According to ML-r²SCAN+rVV10, hexagonal MoS<sub>2</sub>(0001)/KH(100), lattice match 3 (remark: this method failed a lab check) has an interfacial work of separation of 0.25 J/m².
At the ML-r²SCAN+rVV10 level, NdMg<sub>2</sub>(111)/HfB<sub>12</sub>(110) (remark: this method failed a lab check) shows an interfacial work of separation of 3.69 J/m².
According to ML-r²SCAN+rVV10, Mg<sub>2</sub>Sn(110)/cubic CdS(110), lattice match 2 (remark: this method failed a lab check) has an interfacial work of separation of 1.09 J/m².
According to ML-r²SCAN+rVV10, TiC(100)/KBiS<sub>2</sub>(11-20) (remark: this method failed a lab check) has an interfacial work of separation of 0.70 J/m².
According to ML-r²SCAN+rVV10, Fe(110)/RbAlF<sub>4</sub>(001) (remark: this method failed a lab check) has an interfacial work of separation of 0.18 J/m².
At the ML-r²SCAN+rVV10 level, MoO<sub>3</sub>(100)/InTe(111) (remark: this method failed a lab check) shows an interfacial work of separation of 0.64 J/m².
According to ML-r²SCAN+rVV10, Im-3m Nb(110) on I4/mcm KN3(100) (remark: this method failed a lab check) has an interfacial work of separation of 1.54 J/m².
At the ML-r²SCAN+rVV10 level, R3m InSe(0001) on P41212 SiO2(101) (remark: this method failed a lab check) shows an interfacial work of separation of 0.74 J/m².